formula	space group	theory	ħω of the lowest plasmon [eV]
HoAs3	Pm-3m	ML-r2SCAN meta-GGA	17
ScNb$_{3}$Ru$_{4}$	R3m, rhombohedral	ML-r2SCAN meta-GGA	11
YThCuSi$_{3}$Ir$_{4}$	P-4m2, tetragonal	ML-r2SCAN meta-GGA	18
Y$_{5}$Ga$_{4}$	C2/m, monoclinic	ML-r2SCAN meta-GGA	13
ordered Y$_{3}$PTe$_{1.5}$Se$_{0.5}$	C2/m, monoclinic	ML-r2SCAN meta-GGA	16
LaZrIr	Cmcm	ML-r2SCAN meta-GGA	12
Zr3Cr2Ga6	Pmmn	ML-r2SCAN meta-GGA	16
Mn$_{3}$TiAl$_{4}$	P4/mmm, tetragonal	ML-r2SCAN meta-GGA	17
BaScV$_{2}$	P4/mmm, tetragonal	ML-r2SCAN meta-GGA	10
Sr$_{2}$Sc$_{4}$ZnNiIr$_{2}$	C2/m, monoclinic	ML-r2SCAN meta-GGA	12
Yb$_{2}$NiIn$_{8}$	P4/mmm, tetragonal	ML-r2SCAN meta-GGA	12
Ca$_{2}$Pt$_{2}$ZnIn$_{3}$	Cm, monoclinic	ML-r2SCAN meta-GGA	12
HfNbBi	C2/m, monoclinic	ML-r2SCAN meta-GGA	18
La4AsTe2S	Imma	ML-r2SCAN+rVV10	9
Mg$_{8}$AgSn$_{2}$	C2/m, monoclinic	ML-r2SCAN meta-GGA	12
Ca2YScSe4	P2/m	ML-r2SCAN meta-GGA	2
YSc$_{3}$Ag$_{2}$	Pmc2$_{1}$, orthorhombic	ML-r2SCAN meta-GGA	12
Ag4Cu4Si7	I4/mmm	ML-r2SCAN meta-GGA	16
K$_{6}$Ag$_{2}$Zn	P-3m1, trigonal	ML-r2SCAN meta-GGA	3
MnNi$_{4}$Ge	F-43m, cubic	ML-r2SCAN meta-GGA	16
ScNiPdSb	F-43m, cubic	ML-r2SCAN meta-GGA	14
Li$_{2}$Ni$_{7}$Ga$_{3}$	Fmmm, orthorhombic	ML-r2SCAN meta-GGA	15
Y4AsP2S	Imma	ML-r2SCAN+rVV10	1
TaZr$_{3}$Bi$_{4}$	Pmmn, orthorhombic	ML-r2SCAN+rVV10	17
Ge$_{2}$V$_{3}$Mo	R-3m, rhombohedral	ML-r2SCAN meta-GGA	21
Hf$_{4}$CuIr$_{2}$	R-3m, rhombohedral	ML-r2SCAN meta-GGA	15
CoNi$_{2}$Sb$_{6}$	P-31m, trigonal	ML-r2SCAN meta-GGA	17
Fe$_{4}$Ni$_{5}$Ag$_{7}$Pd$_{2}$Rh$_{3}$	P-42m, tetragonal	ML-r2SCAN meta-GGA	10
Sr$_{2}$PtInN	P4/mmm, tetragonal	ML-r2SCAN+rVV10	10
In$_{3}$BeBi	P2$_{1}$/m, monoclinic	ML-r2SCAN+rVV10	12
Sc$_{4}$PtTlO	Cmcm, orthorhombic	ML-r2SCAN meta-GGA	12
VCrIrSi	F-43m, cubic	ML-r2SCAN meta-GGA	22